compound & space group & case & theory & result \\
\hline
Ca$_3$NiSn$_2$WO$_{11}$ & #15 & at 300 kelvin & ML-DFT (r2SCAN) & isotopically pure lattice thermal conductivity 4 W/(m K) \\
Ti$_3$O$_3$P$_2$ & #63 & - & ML-DFT (r2SCAN) & mean lattice thermal conductivity with one isotope of each element at 300 K by the Boltzmann equation in r2SCAN 10 W/(m K) \\
Li2LuLaFe2H12 & I-42d & temperature: 300 & ML-DFT (r2SCAN) & mean lattice thermal conductivity with one isotope of each element at 300 K by the Boltzmann equation in r2SCAN 3.0 W/(m K) \\
Ba$_6$CdSbP$_9$ & #29 & temperature: 300 & ML-r2SCAN+rVV10 & mean lattice thermal conductivity with one isotope of each element at 300 K by the Boltzmann equation in r2SCAN 1.4 W/(m K) \\
Mn$_3$WN$_4$ & #31 & - & ML-DFT (r2SCAN) & mean lattice thermal conductivity with one isotope of each element at 300 K by the Boltzmann equation in r2SCAN 22 W/(m K) \\
K$_4$Rb$_2$Pb$_2$O$_7$ & #2 & temperature: 300 & ML-DFT (r2SCAN) & mean lattice thermal conductivity with one isotope of each element at 300 K by the Boltzmann equation in r2SCAN 0.8 W/(m K) \\
K$_2$SRuH$_6$ & #164 & at 300 kelvin & ML-DFT (r2SCAN) & isotopically pure lattice thermal conductivity 1.8 W/(m K) \\
MgBeTe$_2$ & #122 & at 300 kelvin & ML-r2SCAN+rVV10 & isotopically pure lattice thermal conductivity 17 W/(m K) \\
Cs$_4$KSiBiAs$_2$ & #11 & temperature: 300 & ML-DFT (r2SCAN) & mean lattice thermal conductivity with one isotope of each element at 300 K by the Boltzmann equation in r2SCAN 0.27 W/(m K) \\
Ta$_4$Ti$_3$SnSb$_4$O$_{24}$ & #187 & at 300 kelvin & ML-DFT (r2SCAN) & isotopically pure lattice thermal conductivity 2.2 W/(m K) \\
Ba$_3$Na$_7$Al$_3$B$_4$S$_{23}$ & #8 & - & ML-DFT (r2SCAN) & mean lattice thermal conductivity with one isotope of each element at 300 K by the Boltzmann equation in r2SCAN 0.5 W/(m K) \\
Ag$_2$GaBiO$_4$ & #164 & at 300 kelvin & ML-DFT (r2SCAN) & isotopically pure lattice thermal conductivity 5 W/(m K) \\
C$_{18}$H$_{15}$BrF$_3$NO & #1 & - & ML-DFT (r2SCAN) & mean lattice thermal conductivity with one isotope of each element at 300 K by the Boltzmann equation in r2SCAN 1.2 W/(m K) \\
Ca$_6$Zn$_5$P$_8$ & #10 & - & ML-DFT (r2SCAN) & mean lattice thermal conductivity with one isotope of each element at 300 K by the Boltzmann equation in r2SCAN 3.0 W/(m K) \\
TlNb$_3$O$_9$ & #11 & - & ML-DFT (r2SCAN) & mean lattice thermal conductivity with one isotope of each element at 300 K by the Boltzmann equation in r2SCAN 2.1 W/(m K) \\
SrZr(PO$_4$)$_2$ & #147 & at 300 kelvin & ML-DFT (r2SCAN) & isotopically pure lattice thermal conductivity 1.2 W/(m K) \\
Mg$_{16}$SeS$_{15}$ & #217 & at 300 kelvin & ML-DFT (r2SCAN) & isotopically pure lattice thermal conductivity 18 W/(m K) \\
Ca$_2$Tl$_2$O$_2$S$_3$ & #12 & at 300 kelvin & ML-DFT (r2SCAN) & isotopically pure lattice thermal conductivity 1.5 W/(m K) \\
KZrAsSe & #160 & at 300 kelvin & ML-DFT (r2SCAN) & isotopically pure lattice thermal conductivity 4 W/(m K) \\
LiFeV$_2$O$_7$ & #9 & at 300 kelvin & ML-r2SCAN+U & isotopically pure lattice thermal conductivity 2.2 W/(m K) \\
Ba$_2$Zr$_3$O$_8$ & #12 & at 300 kelvin & ML-DFT (r2SCAN) & isotopically pure lattice thermal conductivity 5 W/(m K) \\
BaLa$_2$MgO$_5$ & #147 & at 300 kelvin & ML-DFT (r2SCAN) & isotopically pure lattice thermal conductivity 2.3 W/(m K) \\
Rb2CdGeTe4 & I-42m & temperature: 300 & ML-r2SCAN+rVV10 & mean lattice thermal conductivity with one isotope of each element at 300 K by the Boltzmann equation in r2SCAN 1.0 W/(m K) \\
Rb$_2$LiIn$_3$Te$_8$P$_2$ & #12 & temperature: 300 & ML-r2SCAN+rVV10 & mean lattice thermal conductivity with one isotope of each element at 300 K by the Boltzmann equation in r2SCAN 0.4 W/(m K) \\
Sr4InTaO8 & Cmmm & at 300 K & ML-DFT (r2SCAN) & isotopically pure lattice thermal conductivity 2.1 W/(m K) \\
SrZnAsF & #129 & at 300 kelvin & ML-DFT (r2SCAN) & isotopically pure lattice thermal conductivity 4 W/(m K) \\
Ca4PoSe3 & R-3m & at 300 K & ML-r2SCAN+rVV10 & isotopically pure lattice thermal conductivity 5 W/(m K) \\
Bi$_2$NiGeO$_6$ & #146 & at 300 kelvin & ML-r2SCAN+U & isotopically pure lattice thermal conductivity 4 W/(m K) \\
CsGaSi3TcSbP4 & C2, no. 5 & - & ML-r2SCAN+rVV10 & mean lattice thermal conductivity with one isotope of each element at 300 K by the Boltzmann equation in r2SCAN 4 W/(m K) \\
Na$_3$Mg$_2$P$_5$O$_{16}$ & #13 & at 300 kelvin & ML-DFT (r2SCAN) & isotopically pure lattice thermal conductivity 1.5 W/(m K) \\
tetragonal ZnAg2GeS4 & I-4, no. 82 & temp. 300 K & ML-DFT (r2SCAN) & isotopically pure lattice thermal conductivity 0.7 W/(m K) \\
RbCuSe$_4$ & #19 & at 300 kelvin & ML-r2SCAN+rVV10 & isotopically pure lattice thermal conductivity 0.7 W/(m K) \\